Surrogate-model predictions

Compound, Space group, System, Theory, Result
GaN, -, Ta_Ga–Zn_Ga pair, surrogate HSE06, E_bind for neutral pair from neutral constituents (positive = bound) 3.29 eV
rutile GeO2, P42/mnm, Sr on Ge's site next to interstitial N, ML-predicted HSE06, E_bind for Sr_Ge⁰ + N_i⁺ ⇌ (Sr_Ge–N_i)⁺ (positive = bound) 2.28 eV
theta-Al2O3, -, S_O–H_i pair, surrogate HSE06, E_bind for S_O⁰ + H_i⁻ ⇌ (S_O–H_i)⁻ (positive = bound) 0.13 eV
beta-Si3N4, P63/m, Mg on Si's site next to Sn on Si's site, ML-estimated HSE06, E_bind for Mg_Si²⁻ + Sn_Si⁰ ⇌ (Mg_Si–Sn_Si)²⁻ (positive = bound) -0.11 eV
Si, -, Br_Si–Pd_Si pair, surrogate HSE06, E_bind for Br_Si⁺ + Pd_Si⁰ ⇌ (Br_Si–Pd_Si)⁺ (positive = bound) 1.62 eV
monoclinic ZrO2, -, Ba_Zr–Sc_Zr pair, ML-HSE06, E_bind for Ba_Zr⁰ + Sc_Zr⁻ ⇌ (Ba_Zr–Sc_Zr)⁻ (positive = bound) 0.71 eV
alpha-quartz SiO2, -, Ga_O–N_O pair, ML-HSE06, E_bind for Ga_O⁻ + N_O⁻ ⇌ (Ga_O–N_O)²⁻ (positive = bound) -0.62 eV
ordered Hf0.5Zr0.5O2, "Pc, no. 7", "Cu_Zr–Te_O pair, an ordered alloy", ML-predicted HSE06, E_bind for neutral pair from neutral constituents (positive = bound) 3.92 eV
tetragonal SrTiO3, I4/mcm, Si on Sr's site next to Sn on Ti's site, surrogate HSE06, E_bind for Fermi level in the middle of the gap (positive = bound) 0.01 eV
A-La2O3, -, Mn_La–N_O pair, ML-estimated HSE06, E_bind for Mn_La⁺ + N_O⁵⁺ ⇌ (Mn_La–N_O)⁶⁺ (positive = bound) 0.68 eV
C-type Sc2O3, -, As_O–C_Sc pair, estimated HSE06, E_bind for As_O⁻ + C_Sc⁻ ⇌ (As_O–C_Sc)²⁻ (positive = bound) 2.15 eV
rhombohedral LaAlO3, R-3c, Mg on Al's site next to Ni on Al's site, ML-estimated HSE06, E_bind for neutral pair from neutral constituents (positive = bound) 0.97 eV
HfO2, Pca21, Si on Hf's site next to interstitial C, ML-HSE06, E_bind for Si_Hf⁰ + C_i⁰ ⇌ (Si_Hf–C_i)⁰ (positive = bound) 2.05 eV
2H-MoS2, -, N_S–Zn_Mo pair, ML-estimated HSE06, E_bind for Fermi level at the conduction band minimum (positive = bound) -1.04 eV
4H-SiC, -, F_C–Sc_C pair, surrogate HSE06, E_bind for F_C³⁺ + Sc_C⁰ ⇌ (F_C–Sc_C)³⁺ (positive = bound) 1.35 eV
CuAu-I ordered In0.5Ga0.5As, -, "Al_In–Zr_In pair, an ordered alloy", surrogate HSE06, E_bind for Al_In⁰ + Zr_In⁺ ⇌ (Al_In–Zr_In)⁺ (positive = bound) -0.06 eV
cassiterite (SnO2), -, Hf_Sn–Cu_i pair, estimated HSE06, E_bind for Hf_Sn⁰ + Cu_i⁺ ⇌ (Hf_Sn–Cu_i)⁺ (positive = bound) 0.29 eV
InGaZnO4, "P2/m, no. 10", "Ta_Zn–Zr_In pair, an ordered alloy", estimated HSE06, E_bind for Ta_Zn³⁺ + Zr_In⁺ ⇌ (Ta_Zn–Zr_In)⁴⁺ (positive = bound) -0.59 eV
InP, -, C_P–Y_In pair, ML-HSE06, E_bind for C_P⁻ + Y_In⁰ + h⁺ ⇌ (C_P–Y_In)⁰ (positive = bound) 0.15 eV
GaP, -, Te_P–Zr_Ga pair, ML-estimated HSE06, E_bind for Te_P⁺ + Zr_Ga⁰ ⇌ (Te_P–Zr_Ga)⁺ (positive = bound) 0.24 eV
bixbyite In2O3, "Ia-3, no. 206", Ga_O–Fe_i pair, ML-predicted HSE06, E_bind for Ga_O⁵⁺ + Fe_i²⁺ ⇌ (Ga_O–Fe_i)⁷⁺ (positive = bound) -2.06 eV
sinoite (Si2N2O), -, La_Si–P_O pair, surrogate HSE06, E_bind for La_Si⁺ + P_O²⁺ + h⁺ ⇌ (La_Si–P_O)⁴⁺ (positive = bound) 4.02 eV
AlN, -, Ge_Al–Mo_Al pair, surrogate HSE06, E_bind for Ge_Al⁺ + Mo_Al³⁺ ⇌ (Ge_Al–Mo_Al)⁴⁺ (positive = bound) -1.73 eV
HfSiO4, "I41/amd, no. 141", Br_O–W_Hf pair, estimated HSE06, E_bind for Br_O⁻ + W_Hf⁴⁻ ⇌ (Br_O–W_Hf)⁵⁻ (positive = bound) 0.85 eV